formula & symmetry & method & result \\
\hline
MnSnO3 & I4/m & ML-r²SCAN with spin–orbit coupling & spin-splitting parameter α of the valence band 0.000 eV Å \\
Ge2Ca & P42/mnm & ML-r2SCAN & Fermi-level density of states 0.29 per eV per atom \\